Calculated results with some random noise added

When C on Si's site next to Zn on Si's site in diamond cubic Si (space group Fd-3m) is calculated with approximate HSE, the (−1/−2) CTL above the VBM is 0.91 eV.
When boron replacing silicon neighboring zirconium replacing silicon in α-quartz silicon dioxide (space group P3₂21) is calculated with approximate HSE (remark: the host may rearrange around B_Si–Zr_Si(+1)), the (+1/0) CTL above the VBM is -0.17 eV.
When carbon replacing nitrogen neighboring an aluminum vacancy in 2H-aluminum nitride is calculated with approximate HSE (remark: C_N–v_Al(+3) can rearrange into a lower defect; C_N–v_Al(+3) may not be converged; C_N–v_Al(+2) can rearrange into a lower defect; C_N–v_Al(+2) may not be converged; C_N–v_Al can rearrange into a lower defect), the (+3/+2) CTL above the VBM is 0.5 eV.
We ran approximate HSE on aluminum replacing hafnium neighboring tungsten replacing hafnium in monoclinic HZO (space group Pc) (long-range-ordered alloy) (remark: some electrons of Al_Hf–W_Hf(-4) may be the host's own; Al_Hf–W_Hf(-4) may not be converged) and found that its (−2/−4) CTL above the VBM is 5.56 eV.